Tb2CuMoO7 in P21/m was studied in ML-r²SCAN, where its ε_inf equals 5.2.
Within ML-r2SCAN+rVV10, 1L MoSi₂N₄ on a Pd(111) electrode is found to have an energy per unit area to separate the interface into unrelaxed slabs of 0.6 J m-2.
Arsenic at the sulfur position (As_{S}) in ordered Mg₀.₂₅Cd₀.₇₅S in #215 was studied in ML-r2SCAN+rVV10 with HSE06 band edges (remark: further charges may be stable), where its (0/−) acceptor level above the valence band equals 1.4 eV.
Within ML-DD-RSH-CAM, strontium at the sodium position (Sr_{Na}) in Na₂Se in #225 (remark: further charges may be stable) is found to have a (+/0) donor level above the valence band of 4.1 eV.
Pt on N's site in C11H13ClN2O in P-1 was studied in an ML model of the study of a defect (r2SCAN, against HSE06's band edges) (remark: further charges may be stable), where its defect formation energy at mid-gap under the most favorable growth conditions equals 3.0 eV.
amorphous Zr66Si34 oxide was studied in ML-r2SCAN+rVV10 (remark: a learned potential made the glass), where its formation energy per atom equals -3.4 eV atom⁻¹.
Sc₃Fe (103) in #129 was studied in ML-r²SCAN, where its work function φ equals 3.4 eV.
a ZnSe(110) (F4̄3m)/CaF₂(110) (Fm3̄m) stack was studied in ML-r2SCAN+rVV10 with HSE06 band edges, where its valence-band offset (film minus the substrate) equals 4.7 eV.
BaCu₂O₄ in #141 was studied in ML-HSE, where its predicted band gap Eg equals 2.8 eV.
Cu₂ZnPtSe₄ in #31 was studied in ML-r²SCAN, where its formation enthalpy equals -0.4 eV atom⁻¹.
Zr₂B₂N in #166 was studied in ML-r²SCAN, where its bulk elastic modulus equals 250 GPa.
P-3m1 MgI2(0001) on I41/amd TiO2(101) was studied in ML-r2SCAN+rVV10 with HSE06 band edges, where its valence-band offset (film minus the substrate) equals 1.8 eV.
CsRb3P2Au2Xe3 in Cc was studied in ML-r2SCAN+rVV10, where its bulk elastic modulus equals 16 GPa.
amorphous La₀.₆₂Mg₀.₂Si₀.₁₈O₁.₄₉ was studied in ML-r²SCAN (remark: a learned potential made the glass), where its formation energy per atom equals -3.4 eV atom⁻¹.
amorphous Ga27Sb12Ge6Te44S11 was studied in ML-r2SCAN+D3 (remark: a learned potential made the glass), where its predicted band gap Eg excluding band-tail states equals 1.3 eV.
Within ML-r2SCAN with HSE06 band edges, Pt on Si's site in PtSiO4 in P-31m (remark: further charges may be stable) is found to have a (0/−) acceptor level above the valence band of 2.9 eV.
InGa₆Al₅Nb₃O₂₄ in #2 was studied in ML-r²SCAN, where its total (electronic + ionic) dielectric constant equals 18.
crystalline Ir₃Ru on an a-HfSiO₄ substrate, with 7 O/nm² at the interface was studied in ML-r²SCAN (remark: a learned potential made the glass; this method failed a lab check), where its effective work function of the metal on the dielectric equals 6.3 eV.
Sr₂ScGaO₅ in #36 was studied in ML-r²SCAN, where its electron band mass equals 0.5 m₀.
Ni2Y in P-62m was studied in ML-r²SCAN, where its plasma energy equals 2.9 eV.
Arsenic at the carbon position (As_{C}) in C₁₀H₁₇IO₅ in #4 (in the growth limit that most favours this defect) was studied in ML-r2SCAN with HSE06 band edges (remark: further charges may be stable), where its energy of defect formation with the Fermi level at the gap centre equals 2.1 eV.
Pd₆Au₂Ga in #136 was studied in an ML model of the bands' velocities (r2SCAN, with PBEsol's spin-orbit correction), where its ħω_p (r²SCAN) equals 4.2 eV.
Ag₃ZnSn (100) in #33 was studied in ML-r²SCAN, where its γ_surf equals 0.7 J m-2.
FeSn₁₂Ge₃O₃₁F in #42 was studied in ML-HSE, where its predicted band gap Eg equals 2.7 eV.